These calculated values have been blurred a little, so none is exact

| Formula | Space group | System | Functional | Remark | Result |
|---|---|---|---|---|---|
| m-HfO<sub>2</sub> | - | (W<sub>Hf</sub> + La<sub>Hf</sub>) complex | approximate HSE06 | - | binding energy of the complex (neutral pair from neutral constituents, positive means attraction) 3.27 eV |
| quartz (SiO<sub>2</sub>) | P3<sub>2</sub>21 | (Mg<sub>Si</sub> + As<sub>Si</sub>) complex | approximate HSE06 | - | binding energy of the complex (As<sub>Si</sub>[+] + Mg<sub>Si</sub>[2-] ⇌ (As<sub>Si</sub>-Mg<sub>Si</sub>)[-], positive means attraction) 2.53 eV |
| w-AlN | - | (Ga<sub>Al</sub> + Be<sub>Al</sub>) complex | approximate HSE06 | - | binding energy of the complex (neutral pair from neutral constituents, positive means attraction) -0.22 eV |
| zinc-blende InP | F-43m | Se on P's site next to Se on P's site | approximate HSE06 | - | binding energy of the complex (Fermi level in the middle of the gap, positive means attraction) -0.13 eV |
| monoclinic Ga<sub>2</sub>O<sub>3</sub> | - | (S<sub>O</sub> + N<sub>O</sub>) complex | approximate HSE06 | - | binding energy of the complex (N<sub>O</sub>[+] + S<sub>O</sub>[0] ⇌ (N<sub>O</sub>-S<sub>O</sub>)[+], positive means attraction) 1.63 eV |
| c-Si | - | (Ge<sub>Si</sub> + Au<sub>Si</sub>) complex | approximate HSE06 | - | binding energy of the complex (Au<sub>Si</sub>[-] + Ge<sub>Si</sub>[0] ⇌ (Au<sub>Si</sub>-Ge<sub>Si</sub>)[-], positive means attraction) 0.32 eV |
| 4H-SiC | - | (O<sub>i</sub> + V<sub>Si</sub>) complex | approximate HSE06 | v_Si–O_i(-2) can rearrange into a lower defect; v_Si–O_i can rearrange into a lower defect; v_Si(-4) may not be converged; v_Si can rearrange into a lower defect | binding energy of the complex (Fermi level at the conduction band minimum, positive means attraction) 0.39 eV |
| wurtzite GaN | P6<sub>3</sub>mc | (V<sub>N</sub> + Mn<sub>Ga</sub>) complex | approximate HSE06 | - | binding energy of the complex (Mn<sub>Ga</sub>[2+] + V<sub>N</sub>[+] ⇌ (Mn<sub>Ga</sub>-V<sub>N</sub>)[3+], positive means attraction) -0.02 eV |